# ML estimates for possibly hypothetical materials

Formula; Symmetry; Theory; Bulk modulus [GPa]
W7Ge9O24; R3; ML-r2SCAN; 41